Estimates from a network trained on simulations for known or invented materials (not simulated directly):

Calculations on Pm-3m MgAg(100) on P-6m2 WC(11-20) with ML-r2SCAN+rVV10 (remark: this method failed a lab check) yield an interface separation energy of 2.76 J m⁻².

With ML-HSE, we obtain for K2LaCeO4 (P2/m) a predicted Eg of 2.61 eV.

Calculations on melt-quenched amorphous Lu48N52 (2.826 g/cm3) with ML-r2SCAN+rVV10 (remark: a learned potential made the glass) yield a Young modulus of 173 GPa.

With ML-r2SCAN+rVV10, we obtain for melt-quenched amorphous (Al2O3)0.449(ZrO2)0.551 (remark: a learned potential made the glass) a density (d) of 4.21 g/cm^3.

Calculations on melt-quenched amorphous (Al2O3)0.38(SiO2)0.592(La2O3)0.028 with ML-r²SCAN (remark: a learned potential made the glass) yield an energy of formation of -3.05 eV/atom.

Calculations on Li3Sr2NpS6 (#12) with ML-r2SCAN+rVV10 yield an electron effective mass of 6.3 m0.

Calculations on amorphous Sn61In20W12Zn7 oxide with ML-r2SCAN+rVV10 (remark: a learned potential made the glass) yield a formation energy E_f of -1.81 eV/atom.

Calculations on melt-quenched amorphous (Al2O3)0.61(Nb2O5)0.29(Ga2O3)0.1 with ML-r2SCAN with HSE06's shift (remark: a learned potential made the glass; this method failed a lab check) yield a predicted Tauc-plot optical bandgap of 4.43 eV.